Machine-learning estimates for real and hypothetical materials:

TaNb$_2$InSe$_4$Br$_{10}$ (P$\bar{1}$, #2), (112) facet by ML-r2SCAN+rVV10 → ionization potential 6.23 eV
Ba$_2$H$_3$Cl (P$\bar{3}$m1, #164), (10$\bar{1}$1) facet by ML-r2SCAN+rVV10 → ionization potential 4.24 eV
Zn$_2$BeS$_3$ (Pbcm, #57), (100) facet by ML-r2SCAN+rVV10 → ionization potential 6.56 eV
H8I7BrO16 (P-1), (001) surface by ML-r²SCAN → ionization potential 6.54 eV